# Predictions of a model fitted to DFT for real and hypothetical materials

ML-DFT-r2SCAN run on Si(110) with a TiFe overlayer finished: interfacial energy σ = 0.58 J/m2
ML-DFT-r2SCAN run on Au on GaP(001) finished: interfacial energy σ = 0.66 J/m2
ML-DFT-r2SCAN run on Pt3Sn on Si(111), with segregated Te finished: interfacial energy σ = -0.63 J/m2
ML-DFT-r2SCAN run on InGaAs₂(001) with a RhTe overlayer finished: interfacial energy σ = 0.52 J/m2
ML-DFT-r2SCAN run on InAlP₂(110) with a ScRu overlayer finished: interfacial energy σ = -0.73 J/m2
ML-DFT-r2SCAN run on 6H-SiC(0001) with a Sc₂Pt overlayer finished: interfacial energy σ = 1.25 J/m2
ML-DFT-r2SCAN run on Nb3In on Ga2AsSb(001) finished: interfacial energy σ = 0.41 J/m2
ML-DFT-r2SCAN run on GaAs(100) with a ZrNi overlayer finished: interfacial energy σ = -0.11 J/m2